ML estimates for known or invented materials (not calculations):

ML-r²SCAN with hybrid band edges run on Si0.6Mg0.4O1.6 on top of 4H-SiC (remark: a learned potential made the glass; this method failed a lab check) finished: electron barrier = 2.07 eV
ML-r²SCAN with hybrid band edges run on amorphous TiSiO4 on 4H-SiC (remark: a learned potential made the glass; this method failed a lab check) finished: electron barrier = 0.66 eV
ML-r²SCAN with hybrid band edges run on Ge0.9Sc0.1O1.95 on top of 4H-SiC (remark: a learned potential made the glass; this method failed a lab check) finished: electron barrier = 0.09 eV
ML-r²SCAN with hybrid band edges run on amorphous Si0.6Zr0.4O1.22N0.52 on Ge7Sn (remark: a learned potential made the glass; this method failed a lab check) finished: electron barrier = 2.82 eV
ML-r²SCAN with hybrid band edges run on amorphous Lu0.6Sr0.4O1.9 on 4H-SiC (remark: a learned potential made the glass; this method failed a lab check) finished: electron barrier = 0.05 eV
ML-r²SCAN with hybrid band edges run on amorphous Ti0.6Sc0.4O1.5 on monolayer WSe2 (remark: a learned potential made the glass; this method failed a lab check) finished: electron barrier = 0.54 eV
ML-r²SCAN with hybrid band edges run on B2O3 on top of monolayer MoSe2 (remark: a learned potential made the glass; this method failed a lab check) finished: electron barrier = 3.23 eV
ML-r²SCAN with hybrid band edges run on Al0.6Ga0.4O1.5 on top of 4H-SiC (remark: a learned potential made the glass; this method failed a lab check) finished: electron barrier = -0.03 eV
ML-r²SCAN with hybrid band edges run on B0.8Mg0.2O1.4 on top of monolayer WS2 (remark: a learned potential made the glass; this method failed a lab check) finished: electron barrier = 2.98 eV
ML-r²SCAN with hybrid band edges run on amorphous Si2Tb2O7 on 4H-SiC (remark: a learned potential made the glass; this method failed a lab check; 4f levels left out) finished: electron barrier = 1.59 eV
ML-r²SCAN with hybrid band edges run on La0.8Hf0.2O1.37N0.15 on top of GaN (remark: a learned potential made the glass; this method failed a lab check) finished: electron barrier = 1.49 eV
ML-r²SCAN with hybrid band edges run on Nb0.8Ca0.2O2.2 on top of Si (remark: a learned potential made the glass; this method failed a lab check) finished: electron barrier = 0.37 eV
ML-r²SCAN with hybrid band edges run on Zn0.6Ga0.4O0.85N0.37 on top of InGaAs2 (remark: a learned potential made the glass; this method failed a lab check) finished: electron barrier = 0.57 eV
ML-r²SCAN with hybrid band edges run on amorphous Sr2Sm2O5 on GaN (remark: a learned potential made the glass; this method failed a lab check; 4f levels left out) finished: electron barrier = 1.23 eV
ML-r²SCAN with hybrid band edges run on SmO1.09N0.27 on top of GaN (remark: a learned potential made the glass; this method failed a lab check; 4f levels left out) finished: electron barrier = 0.82 eV
ML-r²SCAN with hybrid band edges run on amorphous P0.6Zr0.4O2.3 on Ga2AsSb (remark: a learned potential made the glass; this method failed a lab check) finished: electron barrier = 3.16 eV
ML-r²SCAN with hybrid band edges run on Y0.6Zr0.4O1.7 on top of AlGaAs2 (remark: a learned potential made the glass; this method failed a lab check) finished: electron barrier = 1.13 eV
ML-r²SCAN with hybrid band edges run on Hf0.7Ta0.3O1.31N0.56 on top of monolayer WSe2 (remark: a learned potential made the glass; this method failed a lab check) finished: electron barrier = 0.68 eV
ML-r²SCAN with hybrid band edges run on Ti0.9La0.1O1.95 on top of monolayer WS2 (remark: a learned potential made the glass; this method failed a lab check) finished: electron barrier = 0.28 eV
ML-r²SCAN with hybrid band edges run on Ca0.7Sc0.3O1.15 on top of Si3Ge (remark: a learned potential made the glass; this method failed a lab check) finished: electron barrier = 1.67 eV
ML-r²SCAN with hybrid band edges run on Si0.8Ge0.2O2 on top of SiGe (remark: a learned potential made the glass; this method failed a lab check) finished: electron barrier = 2.89 eV
ML-r²SCAN with hybrid band edges run on Hf0.9Sr0.1O1.9 on top of 4H-SiC (remark: a learned potential made the glass; this method failed a lab check) finished: electron barrier = 0.83 eV
ML-r²SCAN with hybrid band edges run on amorphous Pr2O3 on GaN (remark: a learned potential made the glass; this method failed a lab check; 4f levels left out) finished: electron barrier = 1.36 eV
ML-r²SCAN with hybrid band edges run on In0.6Si0.4O1.7 on top of 4H-SiC (remark: a learned potential made the glass; this method failed a lab check) finished: electron barrier = -1.14 eV